Machine-learning estimates, not calculations

{"formula": "NiFe2O4 (100) [Imma] [spinel (110)] covered by V (110) [Im-3m]", "xc": "ML-predicted r2SCAN+rVV10", "remark": "this method failed a lab check: work of separation", "work per unit area to separate the interface into two free surfaces [J/m^2]": 3.56}
{"formula": "Pm-3m ScPt(110) on I4/mmm TaNi2(112)", "xc": "ML-predicted r2SCAN+rVV10", "work per unit area to separate the interface into two free surfaces [J/m^2]": 3.45}
{"formula": "MoO2 (101) [P4_2/mnm] covered by Hf (0001) [P6_3/mmc]", "xc": "ML-predicted r2SCAN+rVV10", "work per unit area to separate the interface into two free surfaces [J/m^2]": 4.61}
{"formula": "F-43m BN(111)B on Fd-3m C(111)", "xc": "ML-predicted r2SCAN+rVV10", "work per unit area to separate the interface into two free surfaces [J/m^2]": 4.96}
{"formula": "KF (100) [Fm-3m] covered by Ca3WO6 (010) [P2_1/c]", "xc": "ML-predicted r2SCAN+rVV10", "work per unit area to separate the interface into two free surfaces [J/m^2]": 0.58}
{"formula": "Ca2Ge (001) [Pnma] covered by CuAu3 (100) [Pm-3m]", "xc": "ML-predicted r2SCAN+rVV10", "remark": "this method failed a lab check: work of separation", "work per unit area to separate the interface into two free surfaces [J/m^2]": 2.3}
{"formula": "Pnnm PtGe2(101) on Fm-3m PbTe(110)", "xc": "ML-predicted r2SCAN+rVV10", "remark": "this method failed a lab check: work of separation", "work per unit area to separate the interface into two free surfaces [J/m^2]": 0.94}
{"formula": "Mg(0001) on Mo2C(110) (ζ-Fe2N structure)", "xc": "ML-predicted r2SCAN+rVV10", "remark": "this method has passed no lab check, and failed one on pairs that react", "reversible work per unit area to separate the interface into two free surfaces [J/m^2]": 2.94}
{"formula": "Pnma HfSi(001) on Pnma FeB(210)", "xc": "ML-predicted r2SCAN+rVV10", "work per unit area to separate the interface into two free surfaces [J/m^2]": 2.69}
{"formula": "R-3m B6P(10-11) on Pn-3m Cu2O(110)", "xc": "ML-predicted r2SCAN+rVV10", "work per unit area to separate the interface into two free surfaces [J/m^2]": 1.86}
{"formula": "PbClF (001) [P4/nmm] covered by BaNb4O6 (001) [P4/mmm]", "xc": "ML-predicted r2SCAN+rVV10", "remark": "this method failed a lab check: work of separation", "work per unit area to separate the interface into two free surfaces [J/m^2]": 0.76}
{"formula": "LaCd (111) [Pm-3m] covered by PrCd (111) [Pm-3m]", "xc": "ML-predicted r2SCAN+rVV10", "work per unit area to separate the interface into two free surfaces [J/m^2]": 2.26}